These calculated values have been blurred a little, so none is exact.

The (3−/2−) triple acceptor level above the valence band for the Ca-Li pair (CaAl–LiAl) in AlN, according to approximate PBE0, is about 3.43 eV.
The predicted (0/+) donor level above the valence band for the B-Sc pair (BAl–ScAl) in AlN, using approximate PBE0, is 1.27 eV.
Estimated (2−/0) transition level above the valence band for the Si-Ti pair (SiN–TiSi) in beta-Si$_{3}$N$_{4}$ (approximate PBE0): 4.4 eV.
At the approximate HSE06 hybrid DFT level, the (−/+) transition level above the valence band for the Hf-P pair (HfGe–PGe) in hexagonal GeO$_{2}$ (remark: the host may rearrange around Hf_Ge–P_Ge(-1)) is about 4.61 eV.
Here the (3+/5+) transition level above the valence band for the N-Zr pair (NO–ZrIn) in bixbyite In$_{2}$O$_{3}$ (Ia-3, no. 206) (remark: N_O–Zr_In(+5) may not be converged; N_O–Zr_In(+3) has rearranged away from the named sites) is given by approximate r2SCAN meta-GGA as -0.02 eV.
